Predictions of a model fitted to DFT for real and hypothetical materials (not calculations):

ML-r2SCAN run on c-BN(110)/MgB₂ interface finished: specific interface energy γi = 3.81 J/m²
ML-HSE06 with spin–orbit coupling run on In₀.₁₈₇₅Al₀.₁₂₅Ga₀.₆₈₇₅N/Ga₀.₆₈₇₅Al₀.₃₁₂₅N heterostructure, pseudomorphic on AlN(0001) (remark: this method failed a lab check) finished: conduction band discontinuity ΔEc (positive if higher in Al₀.₃₁₂₅Ga₀.₆₈₇₅N) = 0.82 eV
ML-r2SCAN+rVV10 with HSE06 band edges run on NbAu₂(11-20) on SnO₂(101) (remark: this method failed a lab check) finished: barrier height ΦBn = 0.02 eV
ML-r2SCAN with hybrid band edges run on a-Y₀.₆Lu₀.₄O₁.₅ deposited on 4H-SiC (remark: a learned potential made the glass; this method failed a lab check) finished: ΔEc (barrier for electrons) = -0.11 eV
ML-r2SCAN run on Mg₃SnCs₄F₁₂ (space group R-3m) finished: valence-band hole effective mass = 8.9 mₑ
ML-r2SCAN run on Cd₂SeTe(001)/Pt₃Si interface finished: specific interface energy γi = 0.79 J/m²
ML-r2SCAN run on V₂MgSiO₈ (space group C2/m) finished: conduction-band effective mass = 4.2 mₑ
ML-r2SCAN+rVV10 run on Cr₂MgTe₄ (space group Fd-3m) finished: predicted VBM–CBM gap = 0.42 eV
ML-r2SCAN with HSE06 band edges run on luzonite (Cu₃AsS₄), N replacing S, in the growth regime where the defect forms most readily (remark: further charges may be stable) finished: ΔHf (EF = E_VBM + Eg/2) = 2.92 eV
ML-HSE06 with spin–orbit coupling run on InP₀.₄₃₇₅As₀.₅₆₂₅/In₀.₇₅Ga₀.₂₅As₀.₆₂₅P₀.₃₇₅ heterostructure, pseudomorphic on In₀.₆₂₅Al₀.₃₇₅As(001) (remark: this method failed a lab check) finished: conduction band discontinuity ΔEc (positive if higher in In₀.₇₅Ga₀.₂₅As₀.₆₂₅P₀.₃₇₅) = 0.01 eV
ML-r2SCAN+rVV10 run on non-crystalline As₂₁Al₉Te₇₀ (remark: a learned potential made the glass) finished: formation energy = 0.01 eV per atom
ML-r2SCAN run on Ag₃Sc₃Ge₂Si (space group I-4), (120) surface plane finished: γ_surf = 1.30 J/m²
ML-r2SCAN+rVV10 run on BaSnF₆(10-10) deposited on CaTa₄O₁₁(11-20) (remark: this method failed a lab check) finished: work of separation per unit area = 0.97 J/m²
ML-r2SCAN+rVV10 with HSE06 band edges run on Cu₃Au(110) on Ca₂Al₂O₅(010) (remark: this method failed a lab check) finished: barrier height ΦBn = 2.18 eV
ML-HSE06 with spin–orbit coupling run on Ge/Al₀.₅₆₂₅In₀.₄₃₇₅As heterostructure, pseudomorphic on InP(110) (remark: this method failed a lab check) finished: valence band discontinuity ΔEv (positive if higher in Ge) = 0.96 eV
ML-HSE06 run on La₂CdSe₄ (space group I-42d), (100) surface plane, from the bulk band edges finished: IP = 5.24 eV